Formula & Space group & System & Functional & RPBE ΔE_ads(*H) [eV] \\
\hline
Ni3RuP4 (nickel ruthenium phosphide) & Pm, #6 & (011) surface plane & ML-RPBE & -0.23 \\